Output of a DFT surrogate for possibly hypothetical materials (not first-principles results)

1. rhombohedral Ni3O12S4Sr (R32): ML-r2SCAN+U frequency of the uppermost LO branch as q → 0 1060 cm-1
2. monoclinic Ge2O5Rb2 (P2_1/c): ML-DFT-r2SCAN frequency of the uppermost LO branch as q → 0 905 cm-1
3. PdAu2F8 (P21/c): ML-DFT-r2SCAN frequency of the uppermost LO branch as q → 0 617 cm-1
4. monoclinic AgAuI4O12 (C2): ML-DFT-r2SCAN frequency of the uppermost LO branch as q → 0 832 cm-1
5. orthorhombic F6K3Rh (Pna2_1): ML-r2SCAN+U frequency of the uppermost LO branch as q → 0 563 cm-1
6. NaCa3Cd4Fe4P7 (Pc): ML-DFT-r2SCAN frequency of the uppermost LO branch as q → 0 376 cm-1
7. monoclinic F4HKOTe (P2_1): ML-DFT-r2SCAN frequency of the uppermost LO branch as q → 0 3564 cm-1
8. cubic ORuSe (P2_13): ML-DFT-r2SCAN frequency of the uppermost LO branch as q → 0 562 cm-1
9. Fe2Zn(SO4)2(TeO3)2 (P-1): ML-DFT-r2SCAN frequency of the uppermost LO branch as q → 0 1199 cm-1
10. Ag3FeP2O8 (C2/c): ML-r2SCAN+U frequency of the uppermost LO branch as q → 0 1107 cm-1
11. triclinic ClO4TmW (P-1): ML-DFT-r2SCAN frequency of the uppermost LO branch as q → 0 1016 cm-1
12. monoclinic CaCuOSbSe2 (P2_1/m): ML-DFT-r2SCAN frequency of the uppermost LO branch as q → 0 635 cm-1